Surrogate-model predictions

Formula; Symmetry; System; Functional; Result
w-AlN; -; Ge occupying one Al site next to an extra Co atom between lattice sites; ML-predicted HSE06; Fermi-level-dependent binding energy at mid-gap -0.63 eV
α-Al2O3; R-3c; S-on-O substitution and the Hf_Al substitutional defect on neighbouring sites; surrogate HSE06; charge-conserving binding energy for Hf_Al(+1) + S_O(+4) → Hf_Al–S_O(+5) -1.2 eV
silicon; -; Ge occupying one Si site directly beside an interstitial Cl atom; ML-HSE06; binding energy (positive if they attract) (Ge_Si(0) + Cl_i(0) → Ge_Si–Cl_i(0)) -0.05 eV
bixbyite In2O3; -; Mo_In-Si_In pair; ML-predicted HSE06; binding energy (positive if they attract) (Fermi level at the host's own trapped hole's level) -0.2 eV
4H-SiC; P63mc; Be on Si's site next to N on Si's site; ML-estimated HSE06; energy gain upon Be_Si(-1) + N_Si(+1) → Be_Si–N_Si(0) 0.97 eV
HfZrO4; Pc; Lu substituting for Hf and one Zn atom in place of a host Hf atom on neighbouring sites, an ordered alloy; estimated HSE06; binding energy (positive if they attract) (Lu_Hf(-1) + Zn_Hf(+1) → Lu_Hf–Zn_Hf(0)) 0.8 eV
β-Si3N4; -; complex of Br substituting for N and a C atom occupying a Si site; ML-estimated HSE06; complex binding energy, Br_N(0) + C_Si(-2) → Br_N–C_Si(-2) 3.31 eV
monoclinic HfO2; -; Re at a site normally held by Hf and Sr occupying one Hf site on neighbouring sites; ML-predicted HSE06; complex binding energy, Re_Hf(0) + Sr_Hf(-2) → Re_Hf–Sr_Hf(-2) 0.21 eV
m-ZrO2; -; single W atom replacing Zr paired with one Cl atom in place of a host O atom at nearest-neighbour distance; ML-predicted HSE06; binding energy in the neutral charge state 0.87 eV
alpha-quartz SiO2; P3221; nearest-neighbour configuration of substitutional Ge on the Si site and P at a site normally held by Si; estimated HSE06; binding energy (positive if they attract) (Ge_Si(0) + P_Si(+1) → Ge_Si–P_Si(+1)) 0.09 eV
wurtzite GaN; P63mc; nearest-neighbor pair of P in place of one N atom and a Mn atom occupying a Ga site; surrogate HSE06; charge-conserving binding energy for Mn_Ga(0) + P_N(0) → Mn_Ga–P_N(0) 0.64 eV
diamond-cubic Ge; -; Bi on Ge's site next to N on Ge's site; ML-predicted HSE06; complex binding energy, Bi_Ge(+1) + N_Ge(-1) → Bi_Ge–N_Ge(0) 1.32 eV
zinc-blende GaSb; -; Ti_Ga-Co_i pair; ML-estimated HSE06; binding energy for Ti_Ga(+1) + Co_i(+1) → Ti_Ga–Co_i(+2) -0.19 eV
β-Ga2O3; -; Mo on Ga's site next to Zr on Ga's site; estimated HSE06; binding energy with the Fermi level at the host's own trapped hole's level -1.79 eV
HfSiO4; I41/amd; Ag substituting for Si next to B on the Si site; ML-predicted HSE06; binding energy (positive if they attract) (Ag_Si(-2) + B_Si(-1) → Ag_Si–B_Si(-3)) 0.01 eV
zinc-blende SiGe; -; O-on-Ge substitution adjacent to the H interstitial, an ordered alloy; ML-HSE06; binding energy (positive if they attract) (O_Ge(0) + H_i(-1) → O_Ge–H_i(-1)) 1.49 eV
ZB GaAs; -; Cd_Ga substitution paired with La on the Ga site; estimated HSE06; binding energy for E_F pinned at the valence band's top 0.11 eV
wurtzite ZnO; -; complex of lanthanum on the zinc site and lanthanum on the zinc site; ML-estimated HSE06; binding energy when E_F lies at the valence band's top -0.38 eV
rock-salt MgO; -; interstitial Be paired with C substituting for O at nearest-neighbour distance; surrogate HSE06; binding energy (positive if they attract) (C_O(-1) + Be_i(+2) → C_O–Be_i(+1)) 2.48 eV
zinc-blende BN; -; Zn atom occupying a B site beside a C_B substitution; ML-predicted HSE06; reaction energy gain for C_B(-1) + Zn_B(-1) → C_B–Zn_B(-2) 0.17 eV